Machine-learning estimates, not calculations

Calculations on Pm-3m Ti3AlC(111) on Pm-3m CoAl(111) with ML-estimated r2SCAN+rVV10 yield a work of separation of 4.79 J/m².

Calculations on La₂Zr₂O₇ (110)/Sr₃P₂O₈ (011̄2) with ML-estimated r2SCAN+rVV10 yield a work of separation of 1.04 J/m².

With ML-estimated r2SCAN+rVV10, we obtain for NbB₂ (0001)/SrAs (101̄0) (remark: this method failed a lab check: work of separation) a work of separation of 2.44 J/m².

With ML-estimated r2SCAN+rVV10, we obtain for CrB₄ (100)/Na (110) a work of separation of 2.02 J/m².

Calculations on Al (111)/CaCd₂P₂ (0001) with ML-estimated r2SCAN+rVV10 (remark: this method failed a lab check: work of separation) yield a work of separation of 0.96 J/m².

With ML-estimated r2SCAN+rVV10, we obtain for PrH₂ (110)/ZrSe₃ (001) (remark: this method failed a lab check: work of separation) a work of separation of 1.4 J/m².

With ML-estimated r2SCAN+rVV10, we obtain for P21/m HfTe3(001) on Ibam Ti6Ge5(011) a work of separation of 1.94 J/m².

With ML-estimated r2SCAN+rVV10, we obtain for Pnma SrCaGe(001) on Pnma Sr2Sn(100) a work of separation of 0.79 J/m².

Calculations on NbP (103)/Nb₂AlC (101̄0) with ML-estimated r2SCAN+rVV10 yield a work of separation of 2.24 J/m².

With ML-estimated r2SCAN+rVV10, we obtain for NbPd₃ (101)/rhombohedral Al₂O₃ (011̄2) (remark: this method failed a lab check: work of separation) a work of separation of 2.43 J/m².

Calculations on ZrGe₂ (010)/Li (100) with ML-estimated r2SCAN+rVV10 yield a work of separation of 2.43 J/m².

With ML-estimated r2SCAN+rVV10, we obtain for ZrB₂ (101̄1)/MgAg (110) a work of separation of 2.51 J/m².

Calculations on TiSi (110)/YCrO₃ (100) with ML-estimated r2SCAN+rVV10 (remark: this method failed a lab check: work of separation) yield a work of separation of 2.29 J/m².

With ML-estimated r2SCAN+rVV10, we obtain for K (110) bonded to CdF₂ (111) (fluorite type) (remark: this method failed a lab check: a work of adhesion's change between two substrates) a work of separation of 1.59 J/m².

With ML-estimated r2SCAN+rVV10, we obtain for Ir₃Si₄ (100)/AlInN₂ (100) [wurtzite (11-20)] (remark: this method failed a lab check: work of separation) a work of separation of 2.92 J/m².

With ML-estimated r2SCAN+rVV10, we obtain for R-3m LiPb(01-12) on P212121 ZnO2H2(001) (remark: this method failed a lab check: work of separation) a work of separation of 1.13 J/m².

Calculations on TbAs (100)/Bi₂S₃ (100) with ML-estimated r2SCAN+rVV10 (remark: this method failed a lab check: work of separation) yield a work of separation of 0.52 J/m².

With ML-estimated r2SCAN+rVV10, we obtain for Fm-3m Al(111) on Pnma ZrGe(001) a work of separation of 1.87 J/m².

Calculations on HoTe (100)/hexagonal NbN (101̄2) with ML-estimated r2SCAN+rVV10 yield a work of separation of 2.74 J/m².

With ML-estimated r2SCAN+rVV10, we obtain for R32 Ni3Se2(01-12) on Pm-3m PdCu3(110) a work of separation of 1.75 J/m².

With ML-estimated r2SCAN+rVV10, we obtain for TbZn (111)/Zn (0001) a work of separation of 2.11 J/m².

Calculations on I41/amd ScPO4(110) on Fm-3m KH(100) with ML-estimated r2SCAN+rVV10 yield a work of separation of 0.3 J/m².

With ML-estimated r2SCAN+rVV10, we obtain for BaZnF₄ (110)/cubic C (111) a work of separation of 1.2 J/m².

With ML-estimated r2SCAN+rVV10, we obtain for cubic C (110)/Ba₂ZrO₄ (110) a work of separation of 1.49 J/m².